# Surrogate-model predictions

Ti₂PtAuBAl (0001) in P3̄m1, No. 164 by ML-RPBE => F adsorption energy (RPBE) 0.6 eV
PtInGa (101) in P4/nmm, No. 129 by ML-RPBE => adsorption energy of CH₃ calculated with the RPBE functional 0.9 eV
K₂Li₂HfCoN₃ (112) in I4/mcm, No. 140 by ML-r²SCAN => r²SCAN adsorption energy of NH₃ -0.9 eV
MgPdBi (101̄0) in P6₃/mmc, No. 194 by an ML model of the study of adsorption in HSE06+D4 (starting from r²SCAN's structures) => adsorption energy E_ads of H₂O calculated using HSE06 with the D4 dispersion correction -0.7 eV
MgPt9In4 in P63/mmc, (0001) surface by an ML model of the study of adsorption in HSE06+D4 (starting from r²SCAN's structures) => adsorption energy E_ads of H₂O calculated using HSE06 with the D4 dispersion correction -0.7 eV
Ru₈Cr (415̄0) in R3̄, No. 148 by ML-RPBE => O adsorption energy (RPBE) -0.6 eV
Cu₂Ge (210) in Pnma, No. 62 by ML-RPBE => O adsorption energy (RPBE) 0.7 eV
Ta5Nb2Mo5 in C2/m, (010) surface by an ML model of the study of adsorption in HSE06+D4 (starting from r²SCAN's structures) => adsorption energy of oxygen from HSE06 with the D4 dispersion correction -2.7 eV
rubidium metasilicate (100) in Cmc2₁, No. 36 by an ML model of the study of adsorption in HSE06 (starting from r²SCAN's structures) => energy of adsorption of OH from the Heyd–Scuseria–Ernzerhof (HSE06) functional 1.9 eV
AlCr₃VSe₈ (110) in Immm, No. 71 by ML-r²SCAN => ΔE_S* (r2SCAN) -0.1 eV
Ho8Rh5C12 in C2/m, (001) surface by an ML model of the study of adsorption in HSE06+D4 (starting from r²SCAN's structures) => adsorption energy of hydrogen from HSE06 with the D4 dispersion correction -0.8 eV
Ti₄Nb₄Mo (001) in I4/mmm, No. 139 by ML-RPBE => H adsorption energy (RPBE) -0.8 eV
Ti2Ge2Ir7 in C2/m, (110) surface by ML-RPBE => H adsorption energy (RPBE) -0.5 eV
Cr₂Al (100) in I4/mmm, No. 139 by ML-r²SCAN => r²SCAN adsorption energy of NH₃ -1.1 eV
PbZn2SiN4 in Pmn21, (010) surface by an ML model of the study of adsorption in HSE06 (starting from r²SCAN's structures) => energy of adsorption of CO from the Heyd–Scuseria–Ernzerhof (HSE06) functional -0.7 eV
Ta₂FeCo₄B₆ (100) in Amm2, No. 38 by ML-r²SCAN => ΔE_F* (r2SCAN) -1.5 eV
Ca8PdAu4 in R-3m, (0001) surface by ML-RPBE => S adsorption energy (RPBE) -2.4 eV
Ba₄MgAu (010) in P1̄, No. 2 by ML-RPBE => adsorption energy of CO calculated with the RPBE functional -1.0 eV
Cd₂Ge₂Sb₃As (110) in C2, No. 5 by an ML model of the study of adsorption in HSE06 (starting from r²SCAN+rVV10's structures) => adsorption energy E_ads of C at the HSE06 level 4.2 eV
Pr₂MoO₆ (421̄) in C2/c, No. 15 by ML-RPBE => H adsorption energy (RPBE) -0.4 eV
Co₃AsP₂ (110) in P2₁3, No. 198 by ML-RPBE => H adsorption energy (RPBE) -0.2 eV
VNi₄P₁₆ (010) in C2/c, No. 15 by ML-r²SCAN => r²SCAN adsorption energy of NH₃ -1.0 eV
La₆Ag₁₀PdPtAu₆ (001) in P4̄2m, No. 111 by an ML model of the study of adsorption in HSE06+D4 (starting from r²SCAN+rVV10's structures) => adsorption energy of hydrogen from HSE06 with the D4 dispersion correction -0.4 eV
Cu₆AlTa₇O₂₂ (101̄7) in R3̄, No. 148 by ML-BEEF-vdW, on RPBE's structures => BEEF-vdW-computed energy of adsorption for CO -1.1 eV
ScMg₃Ru₈ (0001) in P3m1, No. 156 by ML-RPBE => O adsorption energy (RPBE) -0.8 eV
Y7Au in Fm-3m, (111) surface by ML-r²SCAN => r²SCAN adsorption energy of OH -2.9 eV
Zr₂IrB₃ (201̄) in Cm, No. 8 by ML-RPBE => H adsorption energy (RPBE) -0.7 eV
SnGeSi2 in P-3, (2-1-11) surface by an ML model of the study of adsorption in HSE06 (starting from r²SCAN+rVV10's structures) => adsorption energy E_ads of H at the HSE06 level -0.6 eV
Pt4Cu in I4/m, (121) surface by ML-r²SCAN => r²SCAN adsorption energy of CO -2.1 eV
OsAg (110) in Pm3̄m, No. 221 by ML-RPBE => H adsorption energy (RPBE) -0.4 eV
ZrYC₂ (101̄4) in R3̄m, No. 166 by ML-r²SCAN => ΔE_O* (r2SCAN) -1.7 eV
Ho₅CuS₄ (211̄) in C2/m, No. 12 by an ML model of the study of adsorption in HSE06 (starting from r²SCAN's structures) => adsorption energy E_ads of H at the HSE06 level -0.6 eV